| Formula | Symmetry | Theory | Birefringence Δn |
|---|---|---|---|
| CaZn2O3 | Immm | ML-r2SCANh, of the electrons alone, at long wavelengths | 0.029 |
| Ca2Cr6CdNi3O24 | P2_1 | ML-r2SCAN+U and HSE06 | 0.074 |